Estimated by a model fitted to DFT

Calculations on a F interstitial beside B substituting for C in 4H-SiC with ML-HSE06 yield a binding energy (positive if they attract) (between neutral defects) of 3.18 eV.
With estimated r2SCAN, we obtain for As migration by the interstitial mechanism in Al2O3 in R-3c (corundum, charge +1) an energy barrier for diffusion (excluding formation) of 2.19 eV.
With ML-predicted HSE06, we obtain for the nearest-neighbour configuration of As occupying one Si site and Nb at a site normally held by Si in α-quartz SiO2 (remark: shallow levels aren't counted) a +2/0 thermodynamic level (from VBM) of 2.9 eV.
With surrogate HSE06, we obtain for the C_i defect with Cd on the B sublattice as its nearest neighbour in cubic BN a stabilization energy of the pair in Cd_B(-1) + C_i(-2) → Cd_B–C_i(-3) of -0.24 eV.